Estimated by a model fitted to DFT

C2/m Ti₈Se₃ (001)/I4/mcm Ta₂Ni (110) stack by ML-estimated r²SCAN+rVV10 => interface separation energy 3.92 J/m²
Fm3̄m CaSe (100)/F4̄3m TiPtGe (100) stack by ML-estimated r²SCAN+rVV10 => interface separation energy 1.5 J/m²
P4₂/mnm MoO₂ (100)/Pm3̄m SrHg (100) stack by ML-estimated r²SCAN+rVV10 => interface separation energy 2.34 J/m²
Fm3̄m ZrC (100)/P6₃/mmc NiSb (101̄1) stack by ML-estimated r²SCAN+rVV10 => interface separation energy 2.26 J/m²
P4/mmm BaNb7O9(001) on Fm-3m VH2(111) by ML-estimated r²SCAN+rVV10 => interface separation energy 0.99 J/m²
Fm3̄m Co₂MnSi (111)/Cmcm YGe (111) stack by ML-estimated r²SCAN+rVV10 => interface separation energy 3.22 J/m²
Cmcm CaAg (001)/I4/mmm NbGa₃ (112) stack by ML-estimated r²SCAN+rVV10 => interface separation energy 1.9 J/m²
Pm3̄m SrMg (100)/Pm3̄m BaSnO₃ (110) stack by ML-estimated r²SCAN+rVV10 (remark: this method failed a lab check: work of separation) => interface separation energy 2.35 J/m²
Pm3̄m RbAu (110)/F4̄3m BP (110) stack by ML-estimated r²SCAN+rVV10 => interface separation energy 0.89 J/m²
P2/c InNbO₄ (110)/R3̄m RbYS₂ (112̄0) stack by ML-estimated r²SCAN+rVV10 => interface separation energy 1.12 J/m²
F-43m NiMnSb(100) on P63/mmc Ti3SiC2(0001) by ML-estimated r²SCAN+rVV10 => interface separation energy 3.76 J/m²
P-62m Pd2Si(0001) on P-6m2 LiPd(10-11) by ML-estimated r²SCAN+rVV10 => interface separation energy 2.62 J/m²